ML estimates for possibly hypothetical materials:

With ML-r2SCAN with HSE06 band edges, we obtain for Inᵢ in In₂BaO₄ (space group P6₃) (at the defect's most favorable μ limit) (remark: further charges may be stable) a formation energy with the Fermi level at midgap of -0.86 eV.
Calculations on InNaKCsI₆ (space group P2₁) with ML-DFT-HSE06 yield an estimated E_gap of 2.75 eV.
Calculations on P3̄m1 Ta₂C(101̄0) on top of P4₁2₁2 SiO₂(001) with ML-r2SCAN+rVV10 (remark: this method failed a lab check) yield a work of separation of 3.22 J/m².
Calculations on Tl₂NaF₇ (space group R3̄m) with ML-HSE06+D3 yield an E_f of -2.05 eV per atom.
With ML-DFT-r2SCAN, we obtain for La4CoSn5Pt (space group I-4m2) a plasma energy of 1.81 eV.
With ML-DFT-HSE06, we obtain for Hf5Ge5Pd3Au2 (space group F-43m) an estimated E_gap of 0.65 eV.
With ML-r2SCAN+rVV10, we obtain for Zr–P–O–N glass (30.7 at.% Zr, 5.9 at.% P, 38 at.% O and 25.4 at.% N) (remark: a learned potential made the glass) a mass density (ρ) of 5.19 g/cm3.
Calculations on RuAl(110) on Ti5Si3(10−10) (Mn5Si3 structure) with ML-r2SCAN+rVV10 (remark: this method failed a lab check) yield a work of separation of 4.34 J/m².
Calculations on Zn₂AgSr₆ (space group C2/m) with ML-DFT-r2SCAN yield an estimated E_gap of 0.00 eV.
With an ML model of a dielectric-dependent hybrid + SOC, we obtain for β-Al0.75In0.25GaO3/β-Al1.5In0.5O3 on β-Al0.5Ga1.5O3(−201) (remark: this method failed a lab check) a valence-band offset (β-Al₀.₇₅In₀.₂₅GaO₃ minus β-Al₁.₅In₀.₅O₃) of 0.08 eV.
Calculations on Si₁₇Ta₁₀.₇Ti₃.₈O₆₈.₅ glass with ML-DFT-HSE06 (remark: a learned potential made the glass) yield an estimated band gap E_g including band-tail states of 4.86 eV.
Calculations on a (110) slab of In₂ZnSc₄Ca₄ (space group Pmc2₁) with ML-DFT-r2SCAN yield an E_vac − E_F of 2.92 eV.
With ML-DFT-PBEsol, we obtain for CaBaNa (space group P4/nmm) a room-temperature resistivity of 41.4 μΩ-cm.
With ML-DFT-r2SCAN, we obtain for a dilute B solute in Pt (space group Fm-3m) an E_sol relative to the pure solute element of -0.12 eV.
With ML-r2SCAN+rVV10, we obtain for the ZrNCl monolayer/Ni(100) interface an unrelaxed W_sep of 0.54 J/m².
With ML-DFT-r2SCAN, we obtain for Pt₄Mg (space group I4/m) an elastic shear modulus of 78 GPa.